These calculated values have been blurred a little, so none is exact

{"compound": "monoclinic HfO2", "space_group": "P21/c", "system": "La on Hf's site next to N on O's site", "method": "approximate DFT-HSE06", "remark": "La_Hf–N_O(+1) has rearranged away from the named sites; the host may rearrange around La_Hf–N_O(+1); La_Hf–N_O(0) has rearranged away from the named sites; the host may rearrange around La_Hf–N_O(0)", "(+/0) CTL below the CBM [eV]": 3.27}
{"compound": "wurtzite GaN", "space_group": "P63mc, hexagonal", "system": "V(N)–As(N) center", "method": "approximate DFT-HSE06", "(3+/+) CTL above the VBM [eV]": 0.17}